Learned estimates of DFT results

ML-r2SCAN+rVV10 with HSE06 band edges run on Fd-3m NdMg2(110) on F-43m SiC(110) (remark: this method failed a lab check; 4f levels left out) finished: ΦBn = 0.6 eV